Values estimated by a neural network for possibly hypothetical materials.

Sc5Bi4 (Cmce) | ML-r2SCAN | phonon-limited resistivity at 300 K: 92 μΩ cm
KLaMo₂O₈ (C2/m, #12), O vacancy (VO) | ML-HSE06 (remark: further charges may be stable) | transition level above valence band (+1/0): 4.1 eV
B₂O₆PbPd (R-3, #148) | ML-r2SCAN (remark: without LO-TO splitting) | highest zone-center phonon: 1229 cm⁻¹
Ba₂FrO₆Te (I4/m, #87) | ML-r2SCAN | predicted band gap: 0.0 eV
SrSn₀.₅Ti₀.₅O₃/YSc₀.₅Lu₀.₅O₃ heterojunction on a (001) BaSnO₃ substrate | an ML model of a dielectric-dependent hybrid + SOC (remark: this method failed a lab check) | electron barrier from the first layer into the second: 2.0 eV
C₇Ga₃N₅Ti₁₈ (Pm, #6) | ML-r2SCAN | shear modulus: 136 GPa
W6Ta4Mn3Al (P4/mmm), (001) surface | ML-PBEsol | surface energy: 2.9 J/m²
BiAl2Se4 (P4/nnc), (211) surface, from the bulk band edges | ML-r2SCAN | ionization energy: 6.3 eV